Surrogate-model predictions

## monoclinic ZrO2 (P21/c), first-neighbour pair formed by a single Cd atom replacing Zr and interstitial Be
ML-HSE06 results
neutral binding energy: 7.76 eV

## bulk hexagonal BN, complex of O substituting for N and one Co atom in an interstitial position at nearest-neighbour separation
estimated HSE06 results
binding energy evaluated at mid-gap: -1.32 eV